Estimates, from a fitted model

# ML-estimated lattice constant c [angstroms]; ML-estimated Debye characteristic temperature [K]; ML-estimated Young modulus [gigapascals]; ML-estimated volume per atom [Å³]; ML-estimated bulk modulus [GPa]
TiFeBi₀.₃Er₀.₇PbO₆ [P4mm]: 8.47, 352, 133, 12.4, 110
EuFe₂As₁.₈P₀.₂ [I4/mmm]: 11.80, 250, 94, 18.2, 47
Eu4SAs2 [I4/mmm]: 14.31, 222, 71, 29, 47
Eu₃Be₂Cu₂As₄ [P-3m1]: 10.65, 284, 105, 20, 63
ZnPt₂S₃ [P-3m1]: 6.25, 267, 99, 18.0, 110
PrPd₂Pt₃ [P6/mmm]: 4.024, 282, 200, 18.0, 170
Mo₂FeAl₂ [P4/mbm]: 4.262, 493, 255, 14.3, 180
Na2SrCo(PO4)2 [P-3m1]: 9.84, 461, 90, 12.3, 69
Si2As2Te2Se3 [R-3m]: 19.89, 197, 41.2, 26, 31
CdIn₂SnAs₄ [I-42m]: 11.91, 235, 68, 28, 58
RbLiMgS₂ [I4/mmm]: 11.64, 306, 44.3, 23, 32
MnTeRh [P4/nmm]: 6.74, 211, 76, 19.5, 90
Cu₃Sb₀.₂As₀.₈Se₄ [I-42m]: 11.56, 246, 62, 22, 66
MgPb₄Ru [I4/mcm]: 9.07, 163, 72, 24, 58
Nd(FeAs)₂ [I4/mmm]: 11.36, 284, 119, 17.2, 80
CaAl₂GeH₄O₈ [I4₁/a]: 12.13, 626, 143, 9.1, 100